ML estimates for materials that may not exist

| crystal | space group | system | functional | γ_surf [J m-2] |
|---|---|---|---|---|
| tetragonal CoRuN2(110) surface | #122 | - | ML-r2SCAN | 1.41 |
| triclinic Tl4SiCS6(-221) surface | #2 | - | ML-r²SCAN+rVV10 | 0.25 |
| rhombohedral BaCaPdAl(10-17) surface | #160 | - | ML-r2SCAN | 0.47 |
| trigonal FeNiCuGe2(11-20) surface | #156 | - | ML-r2SCAN | 1.23 |
| Ta2O5 | Pmmn | (001) surface | ML-r2SCAN | 0.80 |
| hexagonal RuAlGe(10-12) surface | #187 | - | ML-r2SCAN | 1.13 |
| rhombohedral Ir2Sb6BeSi3(0001) surface | #160 | - | ML-r2SCAN | 0.75 |
| orthorhombic Nb4P3N(100) surface | #44 | - | ML-r2SCAN | 2.12 |
| monoclinic K2Be(SeO4)2·2H2O(100) surface | #14 | - | ML-r2SCAN | 0.25 |
| orthorhombic disulfur dibromide(211) surface | #41 | - | ML-r²SCAN+rVV10 | 0.15 |
| Ti10O13 | C2/m | (10-1) surface | ML-r2SCAN | 1.11 |
| rhombohedral Ca6Ac2YNi3(01-18) surface | #166 | - | ML-r2SCAN | 0.54 |